Output of a DFT surrogate for real and hypothetical materials (not simulated directly)

[ML-r2SCAN with HSE06 band edges] orthorhombic LiTiON [Pmmn], lithium antisite on the nitrogen site (Li_N) (remark: further charges may be stable): (0/+1) defect level above the top of the valence band = 2.06 eV
[ML-r2SCAN with HSE06 band edges] orthorhombic Gd2NpN4 [Pbam], nitrogen monovacancy (V_N) (remark: further charges may be stable): (0/+1) defect level above the top of the valence band = 1.71 eV
[ML-DD-RSH-CAM] monoclinic SrTe2O7 [P2/c], oxygen monovacancy (V_O) (remark: further charges may be stable): (0/+1) defect level above the top of the valence band = 2.91 eV
[ML-HSE] Be8Si4GeC3N16 [I-4], Ge vacancy (remark: further charges may be stable): (0/+1) defect level above the top of the valence band = 1.78 eV
[ML-r2SCAN+rVV10 with HSE06 band edges] Sr2BrCl3 [R-3m], interstitial Cl (remark: further charges may be stable): (0/+1) defect level above the top of the valence band = 1.65 eV
[ML-HSE] BeCN2 [I-4m2], O on N's site (remark: further charges may be stable): (0/+1) defect level above the top of the valence band = 2.73 eV
[ML-r2SCAN+rVV10 with HSE06 band edges] monoclinic Tm2GeTe4 [P2], chlorine at the tellurium position (Cl_Te) (remark: further charges may be stable; 4f levels left out): (0/+1) defect level above the top of the valence band = 1.14 eV
[ML-r2SCAN+rVV10 with HSE06 band edges] orthorhombic SiSeS [Cmmm], arsenic at the silicon position (As_Si) (remark: further charges may be stable): (0/+1) defect level above the top of the valence band = 1.16 eV
[ML-PBE0] trigonal Y2O3 (yttrium oxide) [P-3m1], rhodium at the yttrium position (Rh_Y) (remark: further charges may be stable): (0/+1) defect level above the top of the valence band = 1.25 eV
[ML-HSE] cubic Au3NbTe4 [P-43m], iodine at the tellurium position (I_Te) (remark: further charges may be stable): (0/+1) defect level above the top of the valence band = 0.89 eV
[ML-HSE] Ba6SnNb4O18 [R-3m], Nb on Sn's site (remark: further charges may be stable): (0/+1) defect level above the top of the valence band = 3.83 eV
[ML-HSE] Cs2PbCdSe4 [C2], Tb on Pb's site (remark: further charges may be stable; 4f levels left out): (0/+1) defect level above the top of the valence band = 0.72 eV
[ML-DD-RSH-CAM] triclinic K3Na2LiP18 [P1], carbon at the phosphorus position (C_P) (remark: further charges may be stable): (0/+1) defect level above the top of the valence band = 0.71 eV
[ML-HSE] tetragonal ordered MgGe0.5Si0.5P2 [I-4], germanium monovacancy (V_Ge) (remark: further charges may be stable): (0/+1) defect level above the top of the valence band = 0.96 eV
[ML-r2SCAN with HSE06 band edges] HfTiO4 [P2/c], Ta on Hf's site (remark: further charges may be stable): (0/+1) defect level above the top of the valence band = 3.87 eV
[ML-r2SCAN with HSE06 band edges] orthorhombic In2Te3 (indium(III) telluride) [Pbcn], indium self-interstitial (In_i) (remark: further charges may be stable): (0/+1) defect level above the top of the valence band = 1.05 eV
[ML-r2SCAN+rVV10 with HSE06 band edges] orthorhombic ordered Hg0.25Cd0.75Se [Pmn21], lithium at an interstitial site (Li_i) (remark: further charges may be stable): (0/+1) defect level above the top of the valence band = 1.14 eV
[ML-HSE] triclinic LuFe7(PO4)8 [P1], iron antisite on the phosphorus site (Fe_P) (remark: further charges may be stable): (0/+1) defect level above the top of the valence band = 0.67 eV
[ML-HSE] triclinic WO3 (tungsten trioxide) [P-1], nitrogen at the oxygen position (N_O) (remark: further charges may be stable): (0/+1) defect level above the top of the valence band = 1.14 eV
[ML-HSE] monoclinic Dy2Ge2O7 (dysprosium pyrogermanate) [P21/c], germanium self-interstitial (Ge_i) (remark: further charges may be stable; 4f levels left out): (0/+1) defect level above the top of the valence band = 3.82 eV
[ML-DD-RSH-CAM] cubic NaIn3F6 [Fm-3m], fluorine monovacancy (V_F) (remark: further charges may be stable): (0/+1) defect level above the top of the valence band = 3.58 eV
[ML-r2SCAN with HSE06 band edges] monoclinic Ba4Sr2Zr9O24 [C2/c], oxygen monovacancy (V_O) (remark: further charges may be stable): (0/+1) defect level above the top of the valence band = 4.25 eV
[ML-DD-RSH-CAM] hexagonal ZnWN2 [P63/mmc], lithium at an interstitial site (Li_i) (remark: further charges may be stable): (0/+1) defect level above the top of the valence band = 1.03 eV
[ML-r2SCAN with HSE06 band edges] Ca3GeO [Pm-3m], F on O's site (remark: further charges may be stable): (0/+1) defect level above the top of the valence band = 0.42 eV
[ML-HSE] monoclinic InSbO4 (indium antimonate) [P21/c], ruthenium at the indium position (Ru_In) (remark: further charges may be stable): (0/+1) defect level above the top of the valence band = 1.67 eV
[ML-HSE] CdZn3S4 [P3m1], interstitial S (remark: further charges may be stable): (0/+1) defect level above the top of the valence band = 0.44 eV
[ML-HSE] Sr2Hf2ThCd2S10 [P21/m], interstitial Sr (remark: further charges may be stable): (0/+1) defect level above the top of the valence band = 2.23 eV
[ML-HSE] orthorhombic La2AgAlS5 [Cmc21], silver antisite on the aluminum site (Ag_Al) (remark: further charges may be stable): (0/+1) defect level above the top of the valence band = 0.01 eV
[ML-DD-RSH-CAM] tetragonal Ca2OsO6 [P42/mnm], oxygen monovacancy (V_O) (remark: further charges may be stable): (0/+1) defect level above the top of the valence band = 2.71 eV
[ML-r2SCAN+rVV10 with HSE06 band edges] Cd3MgSe4 [Pmm2], Cr on Mg's site (remark: further charges may be stable): (0/+1) defect level above the top of the valence band = 0.77 eV
[ML-HSE] orthorhombic BaSn2O5 [Pnma], nitrogen at the tin position (N_Sn) (remark: further charges may be stable): (0/+1) defect level above the top of the valence band = 1.77 eV
[ML-r2SCAN with HSE06 band edges] orthorhombic Zn3TiO5 [Pca21], oxygen monovacancy (V_O) (remark: further charges may be stable): (0/+1) defect level above the top of the valence band = 2.92 eV